Surrogate-model predictions for known or invented materials:

With ML-r2SCAN, we obtain for a neutral antimony vacancy in tetragonal V5SiSb2 in #140 (under antimony-rich conditions) an E_form of 2.5 eV.
Calculations on a neutral oxygen vacancy in monoclinic cesium iron tungsten oxide Cs4FeWO8 in #11 (under oxygen-rich conditions) with ML-r2SCAN+U yield an E_form of 0.8 eV.